Values estimated by a neural network for possibly hypothetical materials:

Calculations on La$_{2}$CuInSe$_{4}$ in Cmcm with ML-hybrid DFT (HSE06) yield a predicted band gap E$_{g}$ of 1.33 eV.

With ML-hybrid DFT (HSE06), we obtain for Sn2P2Se6 in P21/c a predicted band gap E$_{g}$ of 1.82 eV.

Calculations on Rb2WBr2O4 in I4/mmm with ML-hybrid DFT (HSE06) yield a predicted band gap E$_{g}$ of 3.56 eV.

Calculations on CaCuCrS3 in P21/m with ML-G0W0 with spin-orbit coupling yield a predicted band gap E$_{g}$ of 1.29 eV.

With ML-hybrid DFT (HSE06), we obtain for Pd$_{3}$AuNb$_{2}$Te$_{12}$ in Pm a predicted band gap E$_{g}$ of 0.00 eV.

With ML-HSE06+D3, we obtain for C4H2F2N4Pd9 in C2 a predicted band gap E$_{g}$ of 0.15 eV.

Calculations on SbNO$_{4}$ in Pbcm with ML-hybrid DFT (HSE06) yield a predicted band gap E$_{g}$ of 4.13 eV.

With ML-hybrid DFT (HSE06), we obtain for RbBe$_{4}$As$_{2}$P in R$\bar{3}$m a predicted band gap E$_{g}$ of 1.13 eV.

With ML-hybrid DFT (HSE06), we obtain for HoBi$_{3}$Se$_{6}$ in P2$_{1}$/m (remark: 4f levels left out) a predicted band gap E$_{g}$ of 1.40 eV.

With ML-hybrid DFT (HSE06), we obtain for SrPt$_{2}$GeSi in P4/nmm a predicted band gap E$_{g}$ of 0.00 eV.

Calculations on MnIn$_{2}$O$_{4}$ in Imma with ML-hybrid DFT (HSE06) yield a predicted band gap E$_{g}$ of 0.82 eV.

With ML-hybrid DFT (HSE06), we obtain for Mg4ZnGa2 in Cmcm a predicted band gap E$_{g}$ of 0.00 eV.

Calculations on KTl$_{2}$YBr$_{6}$ in R3 with ML-hybrid DFT (HSE06) yield a predicted band gap E$_{g}$ of 4.80 eV.

Calculations on K$_{3}$BiTe$_{3}$ in I4/m with ML-hybrid DFT (HSE06) yield a predicted band gap E$_{g}$ of 1.90 eV.

Calculations on La$_{3}$BiO$_{6}$ in Pnnm with ML-DD-RSH-CAM with spin-orbit coupling yield a predicted band gap E$_{g}$ of 4.29 eV.

Calculations on LiCuGa$_{2}$Se$_{4}$ in P6$_{3}$/mmc with ML-hybrid DFT (HSE06) yield a predicted band gap E$_{g}$ of 0.60 eV.